compound & symmetry & system & theory & remark & result \\
\hline
SrZn2(AsO4)2 & P2_1/c & oxygen vacancy defect (v_O), growth conditions giving the lowest defect formation energy & ML-r²SCAN with HSE06 band edges & further charges may be stable & energy of defect formation with the Fermi level at the gap centre 0.9 eV \\
GaHfF7 & Pca21 & Hf vacancy, in the growth that favours it most & ML-r²SCAN+rVV10 with HSE06 band edges & further charges may be stable & energy of defect formation with the Fermi level at the gap centre 3.7 eV \\
YSb3Te6 & R-3m & aluminum dopant on an antimony site (Al_Sb) & an ML model of the study of a defect (r²SCAN+rVV10, against HSE06's band edges) & further charges may be stable & E_form (mid-gap Fermi level, growth conditions favoring the defect) 0.3 eV \\
AgLi2AsS4 & I-42m & nitrogen dopant on a sulfur site (N_S), growth conditions giving the lowest defect formation energy & ML-r²SCAN with HSE06 band edges & further charges may be stable & energy of defect formation with the Fermi level at the gap centre 3.3 eV \\
indium orthoarsenate & I4_1/a & native oxygen interstitial (O_i), growth conditions giving the lowest defect formation energy & ML-r²SCAN with HSE06 band edges & further charges may be stable & energy of defect formation with the Fermi level at the gap centre 3.7 eV \\
AlGaO$_3$ & C2/m, monoclinic & substitutional thulium impurity at the gallium site, defect formation energy minimized over growth conditions & ML-r²SCAN with HSE06 band edges & further charges may be stable & energy of defect formation with the Fermi level at the gap centre 1.6 eV \\
ordered Mg0.5Zn0.5Se & P3m1 & magnesium-on-zinc antisite defect (Mg_Zn), growth conditions giving the lowest defect formation energy & ML-r²SCAN+rVV10 with HSE06 band edges & further charges may be stable & energy of defect formation with the Fermi level at the gap centre -0.1 eV \\
ScAlTeO6 & P-31c & Ni on Al's site, in the growth that favours it most & ML-r²SCAN with HSE06 band edges & further charges may be stable & energy of defect formation with the Fermi level at the gap centre 0.5 eV \\